Note: every value here is a machine-learned estimate of the named method's result; none was calculated or measured. Some random noise has been added.

System: a defect pair of arsenic substituting for silicon and lithium substituting for germanium in zincblende Si0.5Ge0.5 (ordered mixed crystal); functional: ML-HSE06; binding energy of the complex for neutral pair from neutral constituents (energy released on pairing): 2.1 eV.
Checked the ML-r2SCAN+rVV10 relaxed work of adhesion for the Os(0001)/wurtzite-type BeO(11-20) stack with O at an areal density of 9.9 nm^-2 between the layers (remark: this method failed a lab check: a work of adhesion's change between two substrates) and got 0.5 J/m².
We consider a single Ni interstitial placed at the amorphous ErLaO3-on-Si(001) interface (remark: an idealized interface; a learned potential made the glass), for which the ML-r2SCAN interface segregation energy (referenced to the dopant inside the semiconductor, negative if the best interface site attracts it) is -0.7 eV.
For the pair binding energy for an adsorbed Au atom in the first coordination shell of the Pt adatom in single-layer MoTe2 (remark: all defects neutral), the ML-HSE06 value is 2.6 eV.
For Zr on Si(111) with one Cr atom in an interstitial position at the interface (remark: an idealized interface), ML-r2SCAN gives the segregation energy (dopant energy at the best interface site minus that inside the semiconductor) as about -2.6 eV.
Question: For the Cd/SiGe(110) heterointerface hosting an interstitial Nb atom (remark: an idealized interface), what is the bulk-to-interface transfer energy (dopant energy at the best interface site minus that in the semiconductor) in ML-r2SCAN? Answer: about -1.05 eV.
Turning to an overlayer of Rh(001) on lithium niobate-type LiNbO3(11-20) with 4.9e14 atoms/cm² of Cl at the buried interface (remark: not checked against measurements), the ML-r2SCAN relaxed work of separation (cost per unit area of detaching the film, with the impurity on the more favourable face) amounts to about 0.0 J/m².
